These calculated values have been blurred a little, so none is exact.

Approximate HSE06 + spin-orbit coupling | CdS/Zn0.6875Cd0.3125Se on Zn0.6875Cd0.3125Se(001) | ΔEv (CdS relative to Zn0.6875Cd0.3125Se) | -0.72 eV
With the approximate HSE06 + spin-orbit coupling functional, the ΔEv (In0.375Al0.0625Ga0.5625As relative to In0.8125Ga0.1875As0.125P0.875) for the In0.375Al0.0625Ga0.5625As–In0.8125Ga0.1875As0.125P0.875 heterointerface, (001) orientation, at the in-plane lattice constant of InP works out to about 0.4 eV.
Going by approximate HSE06 + spin-orbit coupling, the ΔEv (Al0.9375Ga0.0625As0.5Sb0.5 relative to GaSb) for the Al0.9375Ga0.0625As0.5Sb0.5–GaSb heterointerface, (110) orientation, at the in-plane lattice constant of GaSb should be -0.6 eV.
The approximate HSE06 + spin-orbit coupling value of the ΔEv (In0.25Al0.4375Ga0.3125Sb relative to In0.3125Al0.6875Sb) for the In0.25Al0.4375Ga0.3125Sb–In0.3125Al0.6875Sb heterointerface, (001) orientation, at the in-plane lattice constant of GaSb is 0.0 eV.
For the ΔEv (GaAs0.625P0.375 relative to GaAs) for GaAs0.625P0.375/GaAs on GaAs(001), the approximate HSE06 + spin-orbit coupling value is 0.03 eV.
[approximate HSE06 + spin-orbit coupling] The ΔEv (In0.25Al0.75As0.3125P0.6875 relative to Al0.375Ga0.625As) for the In0.25Al0.75As0.3125P0.6875–Al0.375Ga0.625As heterointerface, (001) orientation, at the in-plane lattice constant of GaAs is -0.40 eV.
In this work, the ΔEv (Al0.8125Ga0.1875As0.0625Sb0.9375 relative to Al0.125Ga0.875Sb) for the Al0.8125Ga0.1875As0.0625Sb0.9375–Al0.125Ga0.875Sb heterointerface, (001) orientation, at the in-plane lattice constant of GaSb at the approximate HSE06 + spin-orbit coupling level is about -0.34 eV.
If approximate HSE06 + spin-orbit coupling is used for In0.5625Al0.4375As0.875P0.125/InP on InP(110), the resulting ΔEv (In0.5625Al0.4375As0.875P0.125 relative to InP) is about 0.05 eV.
Here the ΔEv (Al0.3125Ga0.6875As relative to In0.0625Al0.9375As) for the Al0.3125Ga0.6875As–In0.0625Al0.9375As heterointerface, (001) orientation, at the in-plane lattice constant of Al0.25Ga0.75As is given by approximate HSE06 + spin-orbit coupling as about 0.52 eV.
The approximate HSE06 + spin-orbit coupling functional places the ΔEv (GaSb relative to GaAs0.3125Sb0.6875) for GaSb/GaAs0.3125Sb0.6875 on GaSb(001) at about -0.1 eV.
For In0.125Al0.875P/GaAs on GaAs(001), the approximate HSE06 + spin-orbit coupling ΔEv (In0.125Al0.875P relative to GaAs) is -0.8 eV.
